Properties predicted by machine learning for known or invented materials (not first-principles results).

At the ML-r²SCAN level, Co9Ni2Si26 (P-3m1) shows an interband imaginary permittivity ε″ at 0.5 eV of 37.4.
At the ML-r²SCAN level, Au6MgPd5 (Cmmm) shows an interband imaginary permittivity ε″ at 0.5 eV of 51.
At the ML-r²SCAN level, La2NZn (Cmcm) shows an interband imaginary permittivity ε″ at 0.5 eV of 49.
At the ML-r²SCAN level, Ir4SrZn8 (I4/mmm) shows an interband imaginary permittivity ε″ at 0.5 eV of 67.
At the ML-r²SCAN level, CoMgY2Zn2 (P-3m1) shows an interband imaginary permittivity ε″ at 0.5 eV of 69.
According to ML-r²SCAN, Ca3Pd2Al4 (C2/m) has an interband imaginary permittivity ε″ at 0.5 eV of 72.
According to ML-r²SCAN, As2TiZr (P6_3mc) has an interband imaginary permittivity ε″ at 0.5 eV of 55.
According to ML-r²SCAN, B2MgNi3 (P6/mmm) has an interband imaginary permittivity ε″ at 0.5 eV of 59.